A fitted model's guesses for possibly hypothetical materials:

compound  theory  remark  volumetric mass density [g/cc]
a-Al<sub>0.73</sub>Sr<sub>0.1</sub>La<sub>0.08</sub>Ti<sub>0.09</sub>O<sub>1.495</sub>  ML-r²SCAN+rVV10  a learned potential made the glass  3.67
a-Zn<sub>0.48</sub>Sn<sub>0.39</sub>Al<sub>0.13</sub>O<sub>1.455</sub>  ML-r²SCAN+rVV10  a learned potential made the glass  5.84
amorphous Ta32Ge7Te43Se18  ML-r²SCAN+rVV10  a learned potential made the glass  7.75
a-Ge<sub>4</sub>Se<sub>7</sub>Te<sub>89</sub>  ML-r²SCAN+rVV10  a learned potential made the glass  5.62
a-Ge<sub>13</sub>S<sub>10</sub>Sb<sub>11</sub>Te<sub>66</sub>  ML-r²SCAN+rVV10  a learned potential made the glass  5.35
amorphous Ge28S18Se30Te24  ML-r²SCAN+rVV10  a learned potential made the glass  4.25
amorphous As23Hf5Se72  ML-r²SCAN+rVV10  a learned potential made the glass  4.55
a-B<sub>42</sub>Fe<sub>48</sub>Nb<sub>10</sub>  ML-DFT-r2SCAN  a learned potential made the glass  7.01
amorphous La72Hf15Si13 oxide  ML-r²SCAN+rVV10  a learned potential made the glass  6.35
amorphous Co40N34Cr26  ML-DFT-r2SCAN  a learned potential made the glass  6.67
a-Sb<sub>6</sub>Si<sub>26</sub>Te<sub>68</sub>  ML-r²SCAN+rVV10  a learned potential made the glass  4.67
a-Si<sub>0.61</sub>Al<sub>0.3</sub>B<sub>0.09</sub>O<sub>x</sub>N<sub>y</sub> (N/(N+O) = 0.41)  ML-r²SCAN+rVV10  a learned potential made the glass  2.76
a-Al<sub>0.72</sub>Si<sub>0.17</sub>La<sub>0.11</sub>O<sub>x</sub>N<sub>y</sub> (N/(N+O) = 0.76)  ML-r²SCAN+rVV10  a learned potential made the glass  3.66
Al<sub>6</sub>B<sub>16</sub>Fe<sub>41</sub>Zn<sub>37</sub> metallic glass  ML-DFT-r2SCAN  a learned potential made the glass  6.97
a-B<sub>0.69</sub>Si<sub>0.31</sub>O<sub>1.655</sub>  ML-r²SCAN+rVV10  a learned potential made the glass  2.05
amorphous W51B16Zr33  ML-DFT-r2SCAN  a learned potential made the glass  12.38
a-Ge<sub>28</sub>Sb<sub>11</sub>Se<sub>26</sub>Te<sub>35</sub>  ML-r²SCAN+rVV10  a learned potential made the glass  5.16
a-Zr<sub>0.83</sub>Al<sub>0.12</sub>Sc<sub>0.05</sub>O<sub>x</sub>N<sub>y</sub> (N/(N+O) = 0.2)  ML-r²SCAN+rVV10  a learned potential made the glass  5.26
a-Si<sub>0.51</sub>Ca<sub>0.49</sub>O<sub>x</sub>N<sub>y</sub> (N/(N+O) = 0.42)  ML-r²SCAN+rVV10  a learned potential made the glass  2.93
a-Sn<sub>0.67</sub>Zn<sub>0.2</sub>Ge<sub>0.13</sub>O<sub>1.8</sub>  ML-r²SCAN+rVV10  a learned potential made the glass  6.18
a-ZrO<sub>x</sub>N<sub>y</sub> (N/(N+O) = 0.43)  ML-r²SCAN+rVV10  a learned potential made the glass  5.59
amorphous Si46Hf42Al12 oxide  ML-r²SCAN+rVV10  a learned potential made the glass  5.20
a-Zr<sub>0.74</sub>Sr<sub>0.19</sub>Sc<sub>0.07</sub>O<sub>x</sub>N<sub>y</sub> (N/(N+O) = 0.2)  ML-r²SCAN+rVV10  a learned potential made the glass  5.14
a-Sn<sub>0.67</sub>Si<sub>0.15</sub>Nb<sub>0.09</sub>Ge<sub>0.09</sub>O<sub>2.045</sub>  ML-r²SCAN+rVV10  a learned potential made the glass  5.53
amorphous Ge51Te32S17  ML-r²SCAN+rVV10  a learned potential made the glass  4.98
amorphous Si79P21 oxynitride with 22% N  ML-r²SCAN+rVV10  a learned potential made the glass  2.46
a-Si<sub>0.73</sub>Ta<sub>0.27</sub>O<sub>x</sub>N<sub>y</sub> (N/(N+O) = 0.62)  ML-r²SCAN+rVV10  a learned potential made the glass  4.87
amorphous W52Bi48 oxide  ML-r²SCAN+rVV10  a learned potential made the glass  7.16
amorphous Ge11Si14La75  ML-r²SCAN+rVV10  a learned potential made the glass  5.98
amorphous Sb46As12In42  ML-r²SCAN+rVV10  a learned potential made the glass  6.44
Mo<sub>42</sub>Pt<sub>58</sub> metallic glass  ML-DFT-r2SCAN  a learned potential made the glass  14.38
amorphous Ba51Bi49 oxide  ML-r²SCAN+rVV10  a learned potential made the glass  6.65